Estimated by a model fitted to DFT

ML-predicted r2SCAN+rVV10 predicts that a cubic TiIr3 (110)/rhombohedral AlF3 (10-14) junction (remark: this method failed a lab check: work of separation) has an interfacial work of separation of 0.8 J/m^2.

ML-predicted r2SCAN+rVV10 gives a MAX-phase Ti2GaN (0001)/hexagonal NbN (10-12) junction an interfacial work of separation of 4.8 J/m^2.

ML-predicted r2SCAN+rVV10 gives a CsCl-type NdCd (100)/trigonal AgScSe2 (10-14) junction (remark: this method failed a lab check: work of separation) an interfacial work of separation of 2.1 J/m^2.

ML-predicted r2SCAN+rVV10 predicts that a rhombohedral Pt3Te4 (0001)/rhombohedral Bi (0001) junction has an interfacial work of separation of 0.4 J/m^2.